None of the values below was calculated or measured; each is a machine-learned estimate of what the named method would yield. Some random noise has been added.

Applied to Pt(001) on X1 oxyorthosilicate-structured La2SiO5(100) with 0.46 ML of Cl where the two meet (remark: this method failed a lab check: a work of adhesion's change between two substrates), ML-estimated r2SCAN+rVV10 gives the relaxed separation work as 0.83 J/m2.
With the ML-estimated r2SCAN functional, the relaxed interfacial work of separation for the RuAl(110)-on-rhenium diboride-structured ReB2(11-20) interface carrying Cl at a coverage of 0.42 ML (remark: not checked against measurements) works out to 0.5 J/m2.
Applied to the Rh(001)/HfO2(100) (polar orthorhombic hafnia type) stack with H impurities at 6.9e14 cm⁻² between the layers (remark: not checked against measurements), ML-estimated r2SCAN gives the work of separation (relaxed separated slabs minus the joined interface, per unit area, with the impurity on its preferred side) as 0.74 J/m2.
Property: relaxed work of separation; system: Pt(001) in contact with wolframite-structured InTaO4(010) across an interface containing a sheet density of 1.2e15 C atoms per cm² (remark: this method failed a lab check: a work of adhesion's change between two substrates); ML-estimated r2SCAN+rVV10 value: about 1.31 J/m2.
The ML-estimated r2SCAN+rVV10 number for the relaxed work of separation (impurity left on the energetically preferred surface) of Ag(111)/Ta-terminated TaN(10-11) (tungsten carbide type) with C at a coverage of 3/4 ML between film and substrate (remark: this method has passed no lab check, and failed one on pairs that react) is 1.9 J/m2.
At the ML-estimated r2SCAN level, the relaxed work of separation for a film of Re(0001) on TaN-terminated TaN(11-21) (ε-TaN type) with 1.2e15 Cl atoms per square centimetre at the interface (remark: not checked against measurements) is about 1.7 J/m2.
In the ML-estimated r2SCAN+rVV10 description of the RuAl(110)/Al2O3(100) (β-gallia type) boundary decorated with Si at a coverage of 0.62 ML (remark: this method failed a lab check: a work of adhesion's change between two substrates), the interfacial work of separation (both surfaces relaxed, impurity retained by the one that binds it more strongly) is about 0.41 J/m2.
In the ML-estimated r2SCAN description of ZrO2(101) (tetragonal zirconia type) coated with Pd(111), with B at 11.0 atoms per nm² at the boundary (remark: not checked against measurements), the relaxed separation work is about 1.48 J/m2.
